Estimates for ideal, clean interfaces

CsF(100) (Fm-3m) covered by Re(10-10) (P6_3/mmc) by ML-r²SCAN+rVV10 (remark: this method failed a lab check: work of separation) → work of separation 0.55 J m-2
P6/mmm BaAg5(0001) on P63/mmc Ti2AlN(0001) by ML-r²SCAN+rVV10 → work of separation 3.17 J m-2
Pnma Ru2Si(001) on P-6m2 LiPd(10-10) by ML-r²SCAN+rVV10 → work of separation 3.68 J m-2
NbAs(001) (I4_1md) covered by Ti4O5(101) (I4/m) by ML-r²SCAN+rVV10 → work of separation 3.64 J m-2
TiSi2(010) (C49 type)–AgMg(110) interface by ML-r²SCAN+rVV10 (remark: this method has passed no lab check, and failed one on pairs that react) → work of separation 2.07 J m-2
Ga2O3(11−20) (corundum type)–Ca(111) interface by ML-r²SCAN+rVV10 (remark: this method failed a lab check: a work of adhesion's change between two substrates) → work of separation 3 J m-2
SrMg(110) (Pm-3m) covered by CoSi(100) (P2_13) by ML-r²SCAN+rVV10 → work of separation 2.2 J m-2
Th3N4(0001) (R-3m) covered by NaYS2(0001) (R-3m) by ML-r²SCAN+rVV10 → work of separation 0.55 J m-2
BaMoO3(100) (Pm-3m) covered by Ti3AlC(100) (Pm-3m) by ML-r²SCAN+rVV10 → work of separation 4.77 J m-2
YSi2(10-10) (P6/mmm) covered by CoS2(100) (Pa-3) by ML-r²SCAN+rVV10 → work of separation 2.28 J m-2
RuAl(110) on B-ended TiB2(0001) (aluminium diboride structure) by ML-r²SCAN+rVV10 (remark: this method has passed no lab check, and failed one on pairs that react) → work of separation 4.98 J m-2
I4/m Nb4N5(001) on Im-3m Mo(100) by ML-r²SCAN+rVV10 → work of separation 4.04 J m-2